MnCeSbO in P4/nmm, for T = 300 K; ML-r²SCAN; κ_lat (grain size 100 nm): 3.23 W m-1 K-1
Sn6CrYGe6N19 in C2/c, for T = 300 K; ML-r²SCAN; κ_lat (grain size 100 nm): 4.6 W m-1 K-1